Surrogate-model predictions

## α-quartz SiO2, first-neighbour pair formed by Hf on the Si sublattice and the Ba_Si substitutional defect
ML-predicted HSE06 results
remark: shallow levels aren't counted
location of ε(+2/+1) above the valence band edge: 0.51 eV

## monoclinic HfO2 (P21/c), Ta_Hf substitutional defect paired with the Ti_Hf substitutional defect at nearest-neighbour distance
ML-HSE06 results
remark: shallow levels aren't counted
ε(0/-1) above the valence band maximum: 4.78 eV

## GaN, Cl atom at an interstitial site with charge +3, wurtzite
ML-estimated HSE06 results
hopping barrier for long-range diffusion: 1.62 eV

## BeO, Cr in interstitial configuration carrying total charge 0, wurtzite
ML-HSE06 results
long-range migration barrier: 1.22 eV

## SiGe, ordered as zinc blende (the real alloy is random), first-neighbour pair formed by Hf occupying one Si site and Sb on the Si sublattice
ML-predicted HSE06 results
complex binding energy for total charge +1: -0.03 eV

## α-Ge, Sn_Ge-F_i pair
surrogate HSE06 results
remark: shallow levels aren't counted
thermodynamic charge transition level (+1/-1) from the valence band: 0.12 eV

## crystalline InGaZnO4, with Ga and Zn ordered in rows, complex of a scandium atom occupying an indium site and a gallium vacancy
ML-predicted HSE06 results
remark: shallow levels aren't counted
location of ε(+1/0) above the valence band edge: 0.51 eV

## litharge-type SnO, Sr in place of one Sn atom beside substitutional K on the Sn sublattice
ML-HSE06 results
remark: shallow levels aren't counted
energy of the 0/-1 transition above the valence band top: 0.22 eV

## sinoite (Si2N2O), Lu on the Si sublattice next to C on the O sublattice
estimated HSE06 results
remark: shallow levels aren't counted
transition level below conduction band (-2/-3): 2 eV

## YOF (R-3m), interstitial Pt atom in charge state +2, rhombohedral
estimated r2SCAN results
migration enthalpy: 2.2 eV

## wurtzite AlN, Mn_Al-V_Al pair
estimated HSE06 results
remark: shallow levels aren't counted
thermodynamic -3/-4 level above the valence band: 4.21 eV

## α-Al2O3, S-on-O substitution with a vacancy left by a missing O atom as its nearest neighbour
ML-estimated HSE06 results
remark: shallow levels aren't counted
+1/0 level, VBM-referenced: 4.27 eV

## monoclinic ZrO2, complex of W in place of one Zr atom and a Be_i interstitial
ML-predicted HSE06 results
charge-conserving binding energy for W_Zr(-1) + Be_i(0) → W_Zr–Be_i(-1): 0.64 eV

## β-Ga2O3, nearest-neighbour configuration of one Te atom in place of a host O atom and Be at an interstitial site
ML-HSE06 results
remark: shallow levels aren't counted
transition level for +6/+4 relative to the VBM: 0.46 eV

## CaF2 (Fm-3m), Ga at a Ca site paired with N in place of one F atom
ML-estimated HSE06 results
defect-pair binding energy for Ga_Ca(+1) + N_F(+2) → Ga_Ca–N_F(+3): 0.33 eV

## BN (F-43m), C on the N sublattice with the Li-on-B substitution as its nearest neighbour
ML-HSE06 results
remark: shallow levels aren't counted
ε(-2/-3) above the valence band maximum: 3.83 eV